All results below come from a machine-learned surrogate that estimates what the named method would give; none is a calculation or measurement. Some random noise has been added.

Within ML-r2SCAN, the relaxed separation work for the Au(111)-on-α-MoB-type WB(112) interface carrying H at a dose of 6.9e14 cm^-2 (remark: not checked against measurements) comes to about 1.3 J/m².
The ML-r2SCAN value of the relaxed work of separation (cost per unit area of detaching the film, with the impurity on the more favourable face) for the Ta(110)/rock salt-type NaCl(001) boundary decorated with 0.55 ML of O (remark: not checked against measurements) is 0.21 J/m2.
We report the ML-r2SCAN+rVV10 relaxed work of separation (impurity left on the energetically preferred surface) for the interface between Ta(110) and Mn5Si3-type Ti5Si3(10-10) containing O at 13.2 atoms per nm² (remark: this method has passed no lab check, and failed one on pairs that react) as about 2.2 J/m2.
The ML-r2SCAN data give the relaxed separation energy per unit area for Cr(110) in contact with VSi-ended A15-type V3Si(001) across an interface containing 3.1 atoms/nm² of B (remark: not checked against measurements) as about 4.8 J/m².
The ML-r2SCAN prediction for the work of adhesion (energy per area to part the interface into relaxed surfaces, leaving the impurity where the energy is lower) of the Sr(001)/Ti-ended Ti5Si3(0001) (Mn5Si3 structure) interface with a sheet density of 9.1e14 Cr atoms per cm² (remark: not checked against measurements) is 1.6 J/m2.
The ML-r2SCAN prediction for the impurity-modified work of separation of Co(0001) bonded to La2O3(0001) (A-type sesquioxide structure) with H at a coverage of 0.43 ML in between (remark: not checked against measurements) is 0.8 J/m2.
Here the work of separation for orthorhombic perovskite-type LaScO3(001) coated with Mo(110), with a sheet density of 1.1e15 C atoms per cm² at the boundary (remark: not checked against measurements) is given by ML-r2SCAN as about 0.7 J/m².
ML-r2SCAN puts the relaxed interfacial work of separation for TiAl(101) on La2SiO5(-101) (X1 oxyorthosilicate structure) with a sheet density of 9.7e14 F atoms per cm² where the two meet (remark: not checked against measurements) at 0.4 J/m².
Within the ML-r2SCAN+rVV10 approximation, the relaxed separation work (lower of the values for leaving the impurity on the film or on the substrate) for the Ir(111)/MoB2(10-14) (rhombohedral MoB2 structure) interface with 7.1 atoms of S per square nanometre (remark: this method has passed no lab check, and failed one on pairs that react) takes the value 0.99 J/m².
